# Predictions of a model fitted to DFT (not calculations)

* Rb2Na2GeO4 (P-1, triclinic): ML-DFT-r2SCAN mdh* 12.7 mₑ
* TlTaO4 (C2/c, monoclinic): ML-DFT-r2SCAN mdh* 3.54 mₑ
* CuP3S6 (P2/c, monoclinic): ML-r2SCAN+rVV10 mdh* 3.22 mₑ
* Bi2Pt2O7 (bismuth platinate) (Fd-3m, cubic): ML-DFT-r2SCAN mdh* 4.1 mₑ
* Bi2ION (P3m1, trigonal): ML-DFT-r2SCAN mdh* 2.89 mₑ
* Ni2ZrO4 (P2_1/c, monoclinic): ML-r2SCAN+U mdh* 4.9 mₑ
* Ba3CaWO6 (R-3c, rhombohedral): ML-DFT-r2SCAN mdh* 8.0 mₑ
* C8H6ClNO4 (P-1, triclinic): ML-r2SCAN+rVV10 mdh* 8.1 mₑ
* RbRhNbO6 (Imma, orthorhombic): ML-DFT-r2SCAN mdh* 4.7 mₑ
* CsKNaSb (P-3m1): ML-r2SCAN+rVV10 mdh* 7.0 mₑ
* Ba3SiSe5 (I4/mcm, tetragonal): ML-DFT-r2SCAN mdh* 1.17 mₑ
* C22H28F2O4 (P-1, triclinic): ML-r2SCAN+rVV10 mdh* 9.5 mₑ
* Ga2Ag3BW2O12 (Ia-3d, cubic): ML-r2SCAN+U mdh* 11.7 mₑ
* Pb3Mg3(TeO6)(VO4)2 (Pm, monoclinic): ML-DFT-r2SCAN mdh* 4.9 mₑ
* NaLi2Pb3F15 (R3): ML-DFT-r2SCAN mdh* 27.3 mₑ
* La3CuBiAu3Se4O4 (P2_1, monoclinic): ML-r2SCAN+rVV10 mdh* 2.30 mₑ